Properties predicted by machine learning for possibly hypothetical materials (not calculations):

an ML model of a dielectric-dependent hybrid + spin-orbit coupling run on KxAg1−xNbO3 (x = 0.5)/LaAlxSc1−xO3 (x = 0.5) interface grown on GdScO3(001) (remark: this method failed a lab check) finished: conduction band discontinuity ΔE_c (positive if higher in the second layer) = 3.2 eV
ML-HSE06 hybrid DFT run on Ag2HgGeTe2S2 (space group No. 5), substitutional antimony impurity at the germanium site (Sb_Ge) (remark: further charges may be stable) finished: (−1/0) level relative to the valence band maximum = 0.8 eV